These calculated values have been blurred a little, so none is exact

alpha-Al2O3 in R-3c, nearest-neighbor pair of titanium replacing an aluminum atom and gallium substituting for aluminum by approximate HSE06 => energy of the -1/-3 transition above the valence band top 7.51 eV